Rough figures, taken from calculations and perturbed at random.

Result for Mn diffusing interstitially in zinc-blende boron arsenide (F-43m, net charge 0, unpaired electrons: 3), approximate DFT-HSE06 level, 3D migration barrier: about 1.40 eV.
The approximate DFT-r2SCAN number for the (0/1+) defect level above the top of the valence band of Mg on C's site in C (Fd-3m) is about 0.86 eV.
Entry for Y on La's site next to a vacancy of La in hexagonal La2O3 (P-3m1) (remark: the host may rearrange around Y_La–v_La(-1); the host may rearrange around v_La(-1)): approximate DFT-HSE06 pairing energy ((Y_La–V_La)^{1-} formed from Y_La^{0} + V_La^{1-}, positive means attraction) = 0.24 eV.
According to approximate DFT-r2SCAN, the pairing energy ((Nb_Zr–V_O)^{2+} formed from Nb_Zr^{1+} + V_O^{1+}, positive means attraction) for Nb on Zr's site next to a vacancy of O in monoclinic ZrO2 (P21/c) equals about -0.03 eV.
With approximate r2SCAN+rVV10, the interfacial work of separation for Pnma NiGe(101) deposited on R-3m Pt2Te3(0001) is about 1.3 J/m².
With the approximate DFT-HSE06 functional, the 3D migration barrier for As diffusing interstitially in rock-salt magnesia (Fm-3m, singly negative) works out to 1.19 eV.
Approximate DFT-r2SCAN pairing energy ((V_Mg–V_O)^{0} formed from V_Mg^{2-} + V_O^{2+}, positive means attraction) for a vacancy of Mg next to a vacancy of O in MgO (Fm-3m): about 2.68 eV.
Note that the approximate r2SCAN (VASP, relaxed, force limit: 0.01) E_seg relative to the bulk for the P-for-Si substitution in layer 1 of wide a-Ti0.50Si0.50/Si interface sample 6 (site 5, NN: 1 Ti + 4 Si) is -0.41 eV.
For the In0.0625Al0.9375As0.5P0.5/AlGaP (75% Al) heterojunction grown on AlP(001), the approximate HSE06+SOC barrier height for holes going from In0.0625Al0.9375As0.5P0.5 to Al0.75Ga0.25P is about 0.42 eV.
The predicted barrier height for holes going from YOF to Y2Si2O7 for a R-3m YOF(0001)/C2/m Y2Si2O7(110) junction, using approximate r2SCAN+rVV10 with HSE06 band edges, is 0.98 eV.
